Output of a DFT surrogate for real and hypothetical materials:

Ca2HfZrF12 in P-31m, #162 by ML-DFT-HSE06 => optical permittivity ε_opt 2.08
InAsO3 in R3m, #160 by ML-DFT-HSE06 => optical permittivity ε_opt 3.34